These calculated values have been blurred a little, so none is exact.

For a-Ti0.33Si0.67/Si interface model 4 with S_Si in plane 2 (site 4, 4 Si in the first shell), we find the approximate HSE06 with spin–orbit coupling shift of the electron barrier to be about -0.61 eV.
For the arsenic dopant replacing germanium at site 3 of atomic plane 3 (coordinated by 1 Ge and 3 Si) at the interface between Si0.5Ge0.5 and amorphous Ti0.50(Si,Ge)0.50, sample 11, approximate r2SCAN (VASP, relaxed) gives the shift of the electron barrier as about -0.89 eV.
The shift of the electron barrier obtained with approximate r2SCAN (VASP, relaxed, k points: 3) for Ga substituting for Si in plane 5 (site 3, 4 Si neighbors) at the a-Ti0.50Si0.50/Si interface, wide sample 3 is about 0.31 eV.
The approximate r2SCAN (VASP, relaxed) shift of the electron barrier for the Al impurity occupying Si site 3 in the amorphous Ti0.33Si0.67 contact film on Si (sample 1, neighbouring atoms: 5 Ti and 2 Si) is about -0.04 eV.
For P_Ge at the a-Ti0.50(Si,Ge)0.50/Si0.5Ge0.5 contact (plane 4, site 6, 2 Ge + 2 Si neighbours, wide sample 6), approximate HSE06 with spin–orbit coupling gives the shift of the electron barrier as -0.6 eV.
Estimated shift of the electron barrier for B for Si in plane 2 (site 5, with 4 Si as neighbours) at a contact of amorphous Ti0.50Si0.50 on Si, wide sample 6 (approximate HSE06 (Ansatz, unrelaxed)): 0.19 eV.
Method: approximate r2SCAN (VASP, relaxed, spin orbit: False); property: shift of the electron barrier; structure: In substituting for Si in atomic layer 2 of the interface between amorphous Hf0.50Si0.50 and Si (site 1, coordinated by 1 Hf and 4 Si, sample 3); value: about 0.0 eV.
For As substituting for Si in atomic layer 2 (site 3, coordinated by 1 Ti, 2 Ge and 2 Si) in sample 2 of an amorphous Ti0.62(Si,Ge)0.38 contact on Si0.5Ge0.5, the approximate r2SCAN (VASP, unrelaxed, k points: 2) shift of the electron barrier is about -0.14 eV.
For a-Ti0.50Si0.50/Si interface model 14 with In_Si in plane 3 (site 4, 4 Si in the first shell), the approximate HSE06 with spin–orbit coupling shift of the electron barrier is 0.31 eV.
